Task: estimate the ML model of the study of adsorption in HSE06+D4 (starting from r2SCAN's structures) result for a (110)-oriented surface of YTa8 [No. 139].
Answer: O adsorption energy (HSE06+D4) -3.15 eV

Q: What does ML-RPBE give for a (301)-oriented surface of Sb4Cu4Al [No. 139]?
A: The oxygen adsorption energy calculated with the RPBE functional is -0.07 eV.

Q: What does ML-r²SCAN give for a (102)-oriented surface of MnCoAl2 [No. 123]?
A: The meta-GGA (r2SCAN) adsorption energy for *O is -1.45 eV.

Q: What does ML-RPBE give for a (21-30)-oriented surface of Sr2CoGa3 [No. 194]?
A: The hydrogen adsorption energy calculated with the RPBE functional is -0.41 eV.

Q: What does ML-RPBE give for a (001)-oriented surface of Pt2AlTe [No. 129]?
A: The RPBE adsorption energy of CO is 0.00 eV.

Task: estimate the ML-RPBE result for the (001) surface of Hf3Re2Cu [P4/mmm].
Answer: oxygen adsorption energy calculated with the RPBE functional -2.48 eV

Task: estimate the ML-RPBE result for the (112) surface of Pd3Cu [I4/mmm].
Answer: hydrogen adsorption energy calculated with the RPBE functional -0.45 eV

Q: What does ML-RPBE give for the (01-15) surface of MgZr2C [R3m]?
A: The RPBE adsorption energy of OH is -2.41 eV.

Q: What does ML-RPBE give for the (001) surface of V2O3 [Pbca]?
A: The nitrogen adsorption energy calculated with the RPBE functional is 0.27 eV.

Q: What does ML-r²SCAN give for a (100)-oriented surface of SrPd2Mn3 [No. 63]?
A: The meta-GGA (r2SCAN) adsorption energy for *H is -0.52 eV.

Task: estimate the ML-r²SCAN result for a (01-11)-oriented surface of Ba2SrAlP3 [No. 150].
Answer: meta-GGA (r2SCAN) adsorption energy for *F -1.95 eV

Q: What does ML-RPBE give for the (10-1) surface of AsTe2 [P21]?
A: The oxygen adsorption energy calculated with the RPBE functional is 1.41 eV.

Q: What does ML-BEEF-vdW, on RPBE's structures give for a (231)-oriented surface of La5Zn2N2 [No. 46]?
A: The energy of adsorption Ead of oxygen at the BEEF-vdW level is -3.02 eV.

Q: What does an ML model of the study of adsorption in HSE06 (starting from r2SCAN's structures) give for a (110)-oriented surface of FeGe [No. 198]?
A: The CO adsorption energy (HSE06) is -1.47 eV.

Task: estimate the ML-RPBE result for a (001)-oriented surface of Ti3Mo2Ni [No. 123].
Answer: hydrogen adsorption energy calculated with the RPBE functional -0.65 eV

Q: What does an ML model of the study of adsorption in HSE06+D4 (starting from r2SCAN's structures) give for a (100)-oriented surface of Sc3GaO6 [No. 36]?
A: The O adsorption energy (HSE06+D4) is 2.27 eV.

Q: What does an ML model of the study of adsorption in HSE06 (starting from r2SCAN's structures) give for a (31-2)-oriented surface of Cs2CrO4 [No. 12]?
A: The H adsorption energy (HSE06) is -0.32 eV.

Task: estimate the ML model of the study of adsorption in HSE06+D4 (starting from r2SCAN's structures) result for a (010)-oriented surface of Y4Co3Ga [No. 25].
Answer: S adsorption energy (HSE06+D4) -3.50 eV

Task: estimate the ML model of the study of adsorption in HSE06+D4 (starting from r2SCAN+rVV10's structures) result for a (111)-oriented surface of CrMoTe4 [No. 1].
Answer: S adsorption energy (HSE06+D4) -0.14 eV

Q: What does ML-RPBE give for a (010)-oriented surface of Pu2Si3 [No. 69]?
A: The hydrogen adsorption energy calculated with the RPBE functional is -0.24 eV.

Task: estimate the ML-r²SCAN result for a (10-11)-oriented surface of RbHf5N6 [No. 187].
Answer: meta-GGA (r2SCAN) adsorption energy for *Cl -3.06 eV

Task: estimate the ML model of the study of adsorption in HSE06+D4 (starting from r2SCAN+rVV10's structures) result for a (001)-oriented surface of AlCdIn3Sb10S19 [No. 29].
Answer: H adsorption energy (HSE06+D4) 0.48 eV

Task: estimate the ML-RPBE result for a (001)-oriented surface of ScPdIn [No. 62].
Answer: hydrogen adsorption energy calculated with the RPBE functional -0.19 eV

Task: estimate the ML-r²SCAN result for a (001)-oriented surface of Sr2InBiN [No. 123].
Answer: meta-GGA (r2SCAN) adsorption energy for *H -0.42 eV

Task: estimate the ML-r²SCAN result for a (10-1)-oriented surface of SrNi2Sn2 [No. 12].
Answer: adsorption energy of NH2 calculated with the r²SCAN functional -0.55 eV

Q: What does an ML model of the study of adsorption in HSE06+D4 (starting from r2SCAN's structures) give for the (114) surface of Be4S3Se [P-4m2]?
A: The S adsorption energy (HSE06+D4) is 0.63 eV.

Q: What does ML-RPBE give for a (010)-oriented surface of Th2Ni5B4 [No. 69]?
A: The oxygen adsorption energy calculated with the RPBE functional is -2.57 eV.

Q: What does an ML model of the study of adsorption in HSE06+D4 (starting from r2SCAN's structures) give for a (201)-oriented surface of La2Mo3O12 [No. 113]?
A: The E_ads of OH (HSE06+D4) is 2.01 eV.

Q: What does ML-r²SCAN give for a (110)-oriented surface of NiLu2O4 [No. 74]?
A: The adsorption energy of CH3 calculated with the r²SCAN functional is 0.38 eV.

Task: estimate the ML-RPBE result for a (11-21)-oriented surface of Sr3Al4Ge2 [No. 189].
Answer: hydrogen adsorption energy calculated with the RPBE functional -0.40 eV

Task: estimate the ML model of the study of adsorption in HSE06 (starting from r2SCAN's structures) result for a (11-21)-oriented surface of Hf3Ru3BaAs2 [No. 189].
Answer: S adsorption energy (HSE06) -3.03 eV

Q: What does an ML model of the study of adsorption in HSE06+D4 (starting from r2SCAN's structures) give for the (121) surface of ScNi4 [I4/m]?
A: The E_ads of OH (HSE06+D4) is -1.47 eV.